Machine-learning estimates, not calculations

compound & symmetry & case & theory & result \\
\hline
monoclinic HZO (HfZrO$_4$) & Pc, No. 7 & Ge–F complex ($\mathrm{Ge_{Hf}}$–$\mathrm{F_{O}}$), an ordered alloy & ML-predicted HSE & E$_{bind}$ (isolated defects minus complex) for ($\mathrm{F_{O}}$–$\mathrm{Ge_{Hf}}$)$^{•}$ formed from $\mathrm{F_{O}}^{•}$ + $\mathrm{Ge_{Hf}}^{×}$ 0.3 eV \\
gallium nitride (GaN) & - & Co–S complex ($\mathrm{Co_{i}}$–$\mathrm{S_{N}}$) & ML-predicted HSE & E$_{bind}$ (isolated defects minus complex) for ($\mathrm{S_{N}}$–$\mathrm{Co_{i}}$)$^{••}$ formed from $\mathrm{S_{N}}^{•}$ + $\mathrm{Co_{i}}^{•}$ -0.58 eV \\
beta-gallium(III) oxide & C2/m, No. 12 & Fe–Al complex ($\mathrm{Fe_{i}}$–$\mathrm{Al_{Ga}}$) & estimated HSE & E$_{bind}$ (isolated defects minus complex) for neutral defects 0 eV \\
monoclinic hafnia & P2$_1$/c, No. 14 & Nb–In complex ($\mathrm{Nb_{Hf}}$–$\mathrm{In_{Hf}}$) & estimated HSE & E$_{bind}$ (isolated defects minus complex) for ($\mathrm{In_{Hf}}$–$\mathrm{Nb_{Hf}}$)$^{•}$ formed from $\mathrm{In_{Hf}}^{×}$ + $\mathrm{Nb_{Hf}}^{•}$ 0.12 eV \\
HfSiO4 & I41/amd & As on Hf's site next to Ti on Si's site & ML-predicted HSE & E$_{bind}$ (isolated defects minus complex) for ($\mathrm{As_{Hf}}$–$\mathrm{Ti_{Si}}$)′′′′ formed from $\mathrm{As_{Hf}}$′′′ + $\mathrm{Ti_{Si}}$′ -0.12 eV \\
aluminum nitride (AlN) & - & Ge–Fe complex ($\mathrm{Ge_{Al}}$–$\mathrm{Fe_{Al}}$) & ML-estimated HSE & E$_{bind}$ (isolated defects minus complex) for ($\mathrm{Fe_{Al}}$–$\mathrm{Ge_{Al}}$)′′ formed from $\mathrm{Fe_{Al}}$′ + $\mathrm{Ge_{Al}}$′ -0.07 eV \\
4H-silicon carbide & P6$_3$mc, No. 186 & vacancy–Lu complex ($\mathrm{V_{C}}$–$\mathrm{Lu_{Si}}$) & estimated HSE & E$_{bind}$ (isolated defects minus complex) for ($\mathrm{Lu_{Si}}$–$\mathrm{V_{C}}$)$^{•}$ formed from $\mathrm{Lu_{Si}}$′ + $\mathrm{V_{C}}^{••}$ 3.31 eV \\
silicon (Si) & - & O–Cu complex ($\mathrm{O_{i}}$–$\mathrm{Cu_{i}}$) & ML-estimated HSE & E$_{bind}$ (isolated defects minus complex) for neutral defects 0.24 eV \\